Surrogate-model predictions

Within ML-predicted HSE, the F–Mo complex (F$_{\mathrm{O}}$–Mo$_{\mathrm{La}}$) in hexagonal La$_2$O$_3$ (remark: shallow levels aren't counted) is found to have a (2−/3−) level relative to the valence band maximum of 5.04 eV.
Within estimated HSE, La on Ca's site next to interstitial Be in CaF2 (space group Fm-3m) is found to have an association energy (energy cost of separating the pair) for (La$_{\mathrm{Ca}}$–Be$_{\mathrm{i}}$)$^{3+}$ formed from La$_{\mathrm{Ca}}^{1+}$ + Be$_{\mathrm{i}}^{2+}$ of -0.92 eV.